{"formula": "trigonal MoW₃B₄Se₁₁S", "sg": "P3̄m1", "xc": "ML-DFT (r2SCAN)", "electron density of states mass [m_e]": 1.4}
{"formula": "orthorhombic Zr₂BeBaN₄", "sg": "Cmcm", "xc": "ML-DFT (r2SCAN)", "electron density of states mass [m_e]": 0.6}
{"formula": "monoclinic LiGeS₂", "sg": "P2/m", "xc": "ML-DFT (r2SCAN)", "electron density of states mass [m_e]": 0.7}
{"formula": "orthorhombic Be₃Mg₃I₄Br₈", "sg": "I222", "xc": "ML-r2SCAN+rVV10", "electron density of states mass [m_e]": 0.4}
{"formula": "monoclinic Sc₆Y₂TeSe₈O₃", "sg": "C2/m", "xc": "ML-r2SCAN+rVV10", "electron density of states mass [m_e]": 1.2}
{"formula": "orthorhombic SnLi₂Te₄", "sg": "Pnma", "xc": "ML-r2SCAN+rVV10", "electron density of states mass [m_e]": 1.0}
{"formula": "rhombohedral Bi₃AlRb₂O₁₂", "sg": "R3̄m", "xc": "ML-DFT (r2SCAN)", "electron density of states mass [m_e]": 0.4}
{"formula": "BaSbO2Cl", "sg": "Cmcm", "xc": "ML-DFT (r2SCAN)", "electron density of states mass [m_e]": 1.1}
{"formula": "monoclinic Ca₄Ba₆Se₃S₂F₁₀", "sg": "P2₁", "xc": "ML-r2SCAN+rVV10", "electron density of states mass [m_e]": 0.8}
{"formula": "hexagonal In₄TlBr₅", "sg": "P6₅22", "xc": "ML-r2SCAN+rVV10", "electron density of states mass [m_e]": 0.8}
{"formula": "orthorhombic Bi₂AlTe₄Cl", "sg": "Imm2", "xc": "ML-DFT (r2SCAN)", "electron density of states mass [m_e]": 0.5}
{"formula": "Y2NiSiO6", "sg": "Pna21", "xc": "ML-r2SCAN+U", "electron density of states mass [m_e]": 14}
{"formula": "orthorhombic ScF₃", "sg": "Cmcm", "xc": "ML-DFT (r2SCAN)", "electron density of states mass [m_e]": 6}
{"formula": "orthorhombic PbHfS₃", "sg": "Pnma", "xc": "ML-r2SCAN+rVV10", "electron density of states mass [m_e]": 2.0}
{"formula": "rhombohedral In₁₀Ge₃O₁₆", "sg": "R3̄m", "xc": "ML-r2SCAN+U", "electron density of states mass [m_e]": 0.5}
{"formula": "CsAsS3", "sg": "C2/m", "xc": "ML-r2SCAN+rVV10", "electron density of states mass [m_e]": 2.1}
{"formula": "tetragonal Al₃AgP₂Te₂", "sg": "P4̄m2", "xc": "ML-r2SCAN+rVV10", "electron density of states mass [m_e]": 0.9}
{"formula": "tetragonal C₈H₆ClNO₃", "sg": "P4₃", "xc": "ML-r2SCAN+rVV10", "electron density of states mass [m_e]": 9}
{"formula": "monoclinic MoNaCsS₄", "sg": "P2₁/m", "xc": "ML-r2SCAN+rVV10", "electron density of states mass [m_e]": 1.9}
{"formula": "rhombohedral NbCsO₃", "sg": "R3̄", "xc": "ML-r2SCAN+rVV10", "electron density of states mass [m_e]": 8}
{"formula": "Rb2GeBr4", "sg": "P-1", "xc": "ML-DFT (r2SCAN)", "electron density of states mass [m_e]": 2.1}
{"formula": "tetragonal GaNiF₅", "sg": "I4̄2d", "xc": "ML-r2SCAN+U", "electron density of states mass [m_e]": 5}
{"formula": "hexagonal WCu₆GeS₈", "sg": "P6₃mc", "xc": "ML-DFT (r2SCAN)", "electron density of states mass [m_e]": 0.4}
{"formula": "monoclinic Cs₂GeCeSe₄", "sg": "P2/m", "xc": "ML-r2SCAN+rVV10", "electron density of states mass [m_e]": 24}